Output of a DFT surrogate for real and hypothetical materials (not calculations):

| Crystal | Space group | System | Theory | Remark | Result |
|---|---|---|---|---|---|
| Os (0001)/KMgF<sub>3</sub> (110) stack | - | - | ML-r2SCAN+rVV10 | this method failed a lab check | W<sub>sep</sub> 0.62 J m-2 |
| GaHg<sub>2</sub>NaTe<sub>4</sub> | I-42m | - | ML-r²SCAN | - | electronic dielectric permittivity ε<sub>el</sub> (r2SCAN meta-GGA) 9.7 |
| interface of Mg<sub>x</sub>Zn<sub>1−x</sub>O (x = 0.25) with GaN, coherently strained to (0001)-oriented ZnO | - | - | ML-HSE06+SOC | this method failed a lab check | conduction band offset E<sub>c</sub>(GaN) − E<sub>c</sub>(Mg<sub>0.25</sub>Zn<sub>0.75</sub>O) -0.05 eV |
| BiMnO<sub>6</sub>Sr<sub>3</sub> | P2<sub>1</sub>/c | V<sub>O</sub> | ML-HSE06 | further charges may be stable | acceptor ionization energy (-/0) 2.38 eV |
| K<sub>2</sub>LaO<sub>10</sub>Sb<sub>3</sub> | P6<sub>3</sub>/m | (11-20) facet, from the bulk band edges | ML-r2SCAN+U | - | ionization energy 6.65 eV |
| AgO<sub>5</sub>TiV | C2/c | - | ML-r²SCAN | - | average lattice thermal conductivity κ<sub>L</sub> at 300 K without isotope scattering (Boltzmann transport equation, r2SCAN) 1.76 W/(m K) |
| Ge (100) [Fd-3m]/Si<sub>3</sub>Ge (110) [P-4m2] [diamond structure (100)] junction | - | - | ML-r2SCAN+rVV10 | this method failed a lab check | W<sub>sep</sub> 2.18 J m-2 |
| Cs<sub>2</sub>I<sub>6</sub>LiY | P-3m1 | - | ML-HSE06 | - | estimated energy gap 3.89 eV |